{"formula": "NaZn₄Cd₄GaF₂₀", "sg": "Cmmm", "xc": "ML-r2SCAN shifted to the HSE06 gap", "birefringence at 589 nm": 0.0075}
{"formula": "Al3Ag4BSe8", "sg": "P4/nmm", "xc": "ML-r2SCAN+rVV10 shifted to the HSE06 gap", "birefringence at 589 nm": 0.121}
{"formula": "Ba₂FeO₃", "sg": "Immm", "xc": "ML-r2SCAN+U shifted to the HSE06 gap", "birefringence at 589 nm": 0.197}
{"formula": "Ba₆N₃At₂Cl", "sg": "P3̄m1", "xc": "ML-r2SCAN+rVV10 shifted to the HSE06 gap", "birefringence at 589 nm": 0.026}
{"formula": "AsSbS3", "sg": "Pnma", "xc": "ML-r2SCAN shifted to the HSE06 gap", "birefringence at 589 nm": 0.91}
{"formula": "ScTh₂N₃Se", "sg": "R3m", "xc": "ML-r2SCAN shifted to the HSE06 gap", "birefringence at 589 nm": 0.058}
{"formula": "AgCuAl2Se4", "sg": "I-4", "xc": "ML-r2SCAN shifted to the HSE06 gap", "birefringence at 589 nm": 0.040}
{"formula": "Sr₃AlIn₂Au₇S₁₈", "sg": "C2/c", "xc": "ML-r2SCAN shifted to the HSE06 gap", "birefringence at 589 nm": 0.50}
{"formula": "C₁₄H₈Cl₅O₃PSe", "sg": "P1̄", "xc": "ML-r2SCAN+rVV10 shifted to the HSE06 gap", "birefringence at 589 nm": 0.29}
{"formula": "SmInS3", "sg": "Pmc21", "xc": "ML-r2SCAN shifted to the HSE06 gap", "birefringence at 589 nm": 0.110}
{"formula": "Ca2Pd3O8", "sg": "C2/m", "xc": "ML-r2SCAN shifted to the HSE06 gap", "birefringence at 589 nm": 0.27}
{"formula": "NiHf(PO₄)₂", "sg": "Cm", "xc": "ML-r2SCAN+U shifted to the HSE06 gap", "birefringence at 589 nm": 0.039}